# A fitted model's guesses for real and hypothetical materials

CaGa₄O₇ in Pmn2₁ (300 K) was studied in ML-r²SCAN, where its median mean free path of heat-carrying phonons equals 5 nm.
Within ML-r²SCAN, Ra3AgSbO6 in R-3c is found to have a phonon contribution to the Helmholtz free energy (T = 298 K) of -6 meV/atom.